| formula | theory | remark | static dielectric constant |
|---|---|---|---|
| melt-quenched amorphous 66.3HfO2·31.6MgO·2Y2O3 | ML-r2SCAN meta-GGA | a learned potential made the glass | 17.2 |
| amorphous Nb47Ti38Ga15 oxide | ML-r2SCAN meta-GGA | a learned potential made the glass | 23.4 |
| amorphous Al61Se39 oxide | ML-r2SCAN meta-GGA | a learned potential made the glass | 8.0 |
| melt-quenched amorphous K23As18Te27Se32 | ML-r2SCAN meta-GGA | a learned potential made the glass | 16.7 |
| melt-quenched amorphous 46.4Bi2O3·40TiO2·13.6La2O3 | ML-r2SCAN meta-GGA | a learned potential made the glass | 26.1 |
| melt-quenched amorphous 55Al2O3·35.7SiO2·9.3ZrO2 | ML-r2SCAN meta-GGA | a learned potential made the glass | 8.0 |
| melt-quenched amorphous 60.3La2O3·27.6GeO2·12.1P2O5 | ML-r2SCAN meta-GGA | a learned potential made the glass | 19.1 |
| amorphous Li45Si30W25 oxide | ML-r2SCAN meta-GGA | a learned potential made the glass | 7.6 |
| melt-quenched amorphous 48.7HfO2·37GeO2·5.8Ga2O3·8.5TeO2 | ML-r2SCAN meta-GGA | a learned potential made the glass | 13.1 |
| melt-quenched amorphous 48.1Nb2O5·49.6SiO2·2.3Al2O3 | ML-r2SCAN meta-GGA | a learned potential made the glass | 12.7 |
| melt-quenched amorphous 72.1Ga2O3·19.8SiO2·8.1Y2O3 | ML-r2SCAN meta-GGA | a learned potential made the glass | 10.9 |
| melt-quenched amorphous La0.81Lu0.19O1.206N0.196 | ML-r2SCAN meta-GGA | a learned potential made the glass | 25.0 |